Estimates, from a fitted model

For each compound: ML-estimated energy of formation [eV/atom]; ML-estimated Debye temperature Θ_D [K]
Ho6Ga2Ag6Te3O21 = -2.18, 310
Rb3K2CoBr7 (rubidium potassium cobalt bromide) = -1.70, 150
Cu3Ru = 0.15, 340
Ta2P3O12 = -2.75, 450
SmTl2 intermetallic = -0.45, 170
VAu intermetallic = -0.07, 280
Ni2FeSn intermetallic = -0.19, 270
InCoFe2Cl7 (indium cobalt iron chloride) = -1.13, 200